Output of a DFT surrogate for real and hypothetical materials (not simulated directly)

formula, space group, functional, bulk modulus [GPa]
Ta4PtS4, "Pmm2, #25", ML-r²SCAN, 104
Sc15Sb6Te4P3S2, "C2/m, #12", ML-r²SCAN, 76